These calculated values have been blurred a little, so none is exact

According to approximate HSE06, the B_C-Be_Si pair in 4H-SiC (space group P63mc) (remark: B_C–Be_Si can rearrange into a lower defect) has a stabilization energy of the pair in B_C(-1) + Be_Si(-2) → B_C–Be_Si(-3) of -1.81 eV.